Estimated by a model fitted to DFT

## Y2O3, +4 state of Hf(i), bixbyite
ML-estimated r2SCAN results
diffusion barrier: 2 eV